Estimates for ideal, clean interfaces

IrP3 (100) with a Ca2ZnN2 (001) overlayer / ML-predicted r2SCAN+rVV10 / ideal work of separation 1.59 J/m^2
LaAsTe (101) with a LaGa2 (10-12) overlayer / ML-predicted r2SCAN+rVV10 (remark: this method failed a lab check: work of separation) / ideal work of separation 1 J/m^2
LiTl (100) with a Dy (10-11) overlayer / ML-predicted r2SCAN+rVV10 / ideal work of separation 2.14 J/m^2
TaTe4 (110) with a Sc3InN (100) overlayer / ML-predicted r2SCAN+rVV10 / ideal work of separation 2.15 J/m^2
BaO (110) covered by Hf (0001) / ML-predicted r2SCAN+rVV10 (remark: this method failed a lab check: a work of adhesion's change between two substrates) / ideal work of separation 2.11 J/m^2
AuBr (001) with an AlInN2 (010) [wurtzite (10-10)] overlayer / ML-predicted r2SCAN+rVV10 / ideal work of separation 0.41 J/m^2
Ag (111) with a tetragonal YSi2 (001) overlayer / ML-predicted r2SCAN+rVV10 / ideal work of separation 1.87 J/m^2
P63/mmc GaSe(0001) on C2/m Gd3BiO3(001) / ML-predicted r2SCAN+rVV10 / ideal work of separation 0.61 J/m^2
zinc-blende BN (100) with a MoP (10-10) overlayer / ML-predicted r2SCAN+rVV10 (remark: this method failed a lab check: work of separation) / ideal work of separation 1.54 J/m^2
TiAl (001) with a CoB (210) overlayer / ML-predicted r2SCAN+rVV10 / ideal work of separation 5.15 J/m^2
BaNbO3 (110) with an YPt3 (111) overlayer / ML-predicted r2SCAN+rVV10 / ideal work of separation 1.78 J/m^2
KErTe2 (11-20) with an AgCoO2 (0001) overlayer / ML-predicted r2SCAN+rVV10 / ideal work of separation 1.55 J/m^2